Machine-learning estimates, not calculations

Q: What does ML-predicted r2SCAN+rVV10 give for Ti<sub>5</sub>Al<sub>2</sub>C<sub>3</sub>(0001) [R-3m] grown on RuAs<sub>2</sub>(010) [Pnnm] (remark: this method failed a lab check: work of separation)?
A: The ideal work of separation is 4.41 J/m2.

Q: What does ML-predicted r2SCAN+rVV10 give for Cu<sub>3</sub>Al(001) [Pmmn] grown on ZrSiSe(001) [P4/nmm]?
A: The ideal work of separation is 0.85 J/m2.

Task: estimate the ML-predicted r2SCAN+rVV10 result for Y(0001) on Ni2Si(100) (Co2Si structure) (remark: this method has passed no lab check, and failed one on pairs that react).
Answer: ideal work of separation 3.62 J/m2

Task: estimate the ML-predicted r2SCAN+rVV10 result for GaSe(0001) [P-6m2] grown on GaS(0001) [P6<sub>3</sub>/mmc].
Answer: ideal work of separation 0.27 J/m2

Task: estimate the ML-predicted r2SCAN+rVV10 result for CuSe<sub>2</sub>(101) [Pnnm] grown on Zr(10-10) [P6<sub>3</sub>/mmc].
Answer: ideal work of separation 4.26 J/m2

Task: estimate the ML-predicted r2SCAN+rVV10 result for AlTi<sub>4</sub>N<sub>3</sub>(0001) [P6<sub>3</sub>/mmc] grown on LiPd(10-10) [P-6m2].
Answer: ideal work of separation 4.07 J/m2

Task: estimate the ML-predicted r2SCAN+rVV10 result for an In(101) coating on Sr-terminated SrZrO<sub>3</sub>(101) (remark: this method failed a lab check: a work of adhesion's change between two substrates).
Answer: ideal work of separation 0.72 J/m2

Q: What does ML-predicted r2SCAN+rVV10 give for F-43m ScPtSb(110) on Cmc21 ZrGeTe4(010)?
A: The ideal work of separation is 0.69 J/m2.